Estimated by a model fitted to DFT

ML-DFT-HSE06 predicts that the Si–Li complex (Si_Ga–Li_i) in ZB GaAs (remark: shallow levels aren't counted) has a transition level (2+/0) above Ev of 1.22 eV. estimated DFT-HSE06 gives the Cr–K complex (Cr_i–K_i) in 4H-SiC (remark: shallow levels aren't counted) a double donor level (2+/+) above Ev of 1.82 eV. estimated DFT-HSE06 gives the B–F complex (BZr–FO) in monoclinic ZrO2 (P21/c, No. 14) (remark: shallow levels aren't counted) an acceptor level (0/−) above Ev of 4.94 eV. ML-predicted DFT-HSE06 predicts that Se on Si's site next to interstitial Co in diamond cubic Si (Fd-3m) (remark: shallow levels aren't counted) has a donor level (+/0) above Ev of 1.02 eV. ML-DFT-HSE06 predicts that the K–O complex (KSi–ON) in β-Si3N4 (P63/m, No. 176) (remark: shallow levels aren't counted) has a double acceptor level (−/2−) above Ev of 1.97 eV. ML-estimated DFT-HSE06 gives Ca on Si's site next to Mg on Si's site in alpha-quartz SiO2 (P3221) (remark: shallow levels aren't counted) an acceptor level (0/−) above Ev of 2.96 eV. ML-DFT-HSE06 gives a vacancy of Si next to interstitial vanadium (V, which isn't a vacancy) in zinc-blende SiGe (F-43m) (an ordered alloy) (remark: shallow levels aren't counted) a double acceptor level (−/2−) above Ev of 1.05 eV. ML-predicted DFT-HSE06 gives the F–Be complex (F_O–Be_i) in HfO2 (Pca21, No. 29) (remark: shallow levels aren't counted) a transition level (+/−) above Ev of 5.14 eV. ML-DFT-HSE06 predicts that a vacancy of Ge next to a vacancy of Ge in α-quartz GeO2 (P3121) (remark: shallow levels aren't counted) has a transition level (2−/4−) above Ev of 4.69 eV. ML-predicted DFT-HSE06 gives Ti on Al's site next to interstitial Cu in theta-Al2O3 (C2/m) (remark: shallow levels aren't counted) a double donor level (2+/+) above Ev of 3 eV. estimated DFT-HSE06 predicts that the B–Ni complex (B_Mg–Ni_i) in rock-salt MgO (remark: shallow levels aren't counted) has an acceptor level (0/−) above Ev of 5.82 eV. ML-estimated DFT-HSE06 predicts that the Li–P complex (LiGa–PO) in β-Ga2O3 (remark: shallow levels aren't counted) has a triple acceptor level (2−/3−) above Ev of 3.83 eV. ML-DFT-HSE06 predicts that the Al–Ba complex (AlIn–BaGa) in CuAu-type InGaAs2 (ordered alloy structure) (remark: shallow levels aren't counted) has a donor level (+/0) above Ev of 0.22 eV. estimated DFT-HSE06 gives Al on Zr's site next to Cu on Zr's site in HfZrO4 (Pc) (an ordered alloy) (remark: shallow levels aren't counted) a triple acceptor level (2−/3−) above Ev of 2.17 eV. ML-DFT-HSE06 gives the Cu–C complex (Cu_C–C_i) in C (Fd-3m, No. 227) (remark: shallow levels aren't counted) a double donor level (2+/+) above Ev of 0.02 eV. surrogate DFT-HSE06 gives the Mo–Zn complex (MoAl–ZnAl) in 2H-AlN (remark: shallow levels aren't counted) a double acceptor level (−/2−) above Ev of 5.21 eV.